Estimates, from a fitted model

For each compound: ML-estimated Young's modulus [gigapascals]; ML-estimated atomic volume [Å³]
Pt0.87Rh0.13 | 187 14.89
Fe2.64V0.36Ge | 181 12.14
ScB2Ca2 | 70 21.8
EuSO4 (europium(II) sulfate) (I4_1/a, no. 88) | 99 12.42
Ti0.94Nb0.06C | 463 10.61
Ti0.44Ta0.432Ho0.048V0.08C | 480 10.86
Ca8Cu3Sn4C5 | 90 21.0
Ir2Ni | 405 13.21
Fe4Al2Ta3B8 | 390 9.64
WIn2TaO8 | 208 11.92
Er2Yb2Lu2Sn6S21 | 71 23.0
Ge11SN14 | 209 13.12
VGaP | 214 14.58